Surrogate-model predictions

Task: estimate the surrogate r2SCAN+rVV10 result for TmMg(100) (Pm-3m) deposited on ZrB12(111) (Fm-3m).
Answer: work of separation 4.36 J m-2

Q: What does surrogate r2SCAN+rVV10 give for LuS(100) (Fm-3m) deposited on Cu2CdSnTe4(101) (I-42m) (remark: this method failed a lab check: work of separation)?
A: The work of separation is 1.49 J m-2.

Task: estimate the surrogate r2SCAN+rVV10 result for Al(111) on TaC(110) (rock salt structure) (remark: this method has passed no lab check, and failed one on pairs that react).
Answer: work of separation 3.66 J m-2

Task: estimate the surrogate r2SCAN+rVV10 result for Pm-3m TmTl(111) on Pm-3m ScRh3(111).
Answer: work of separation 3.29 J m-2

Q: What does surrogate r2SCAN+rVV10 give for Os(10-10) (P63/mmc) deposited on VIr3(111) (Pm-3m)?
A: The work of separation is 5.67 J m-2.

Q: What does surrogate r2SCAN+rVV10 give for AlSb(110) (F-43m) deposited on Rb2CaH4(001) (I4/mmm)?
A: The work of separation is 0.3 J m-2.

Task: estimate the surrogate r2SCAN+rVV10 result for R-3m CuInO2(11-20) on R-3m CuAlO2(01-12).
Answer: work of separation 1.13 J m-2

Task: estimate the surrogate r2SCAN+rVV10 result for the Hf(0001)/B-terminated aluminium diboride-type MgB2(0001) interface (remark: this method has passed no lab check, and failed one on pairs that react).
Answer: work of separation 7.71 J m-2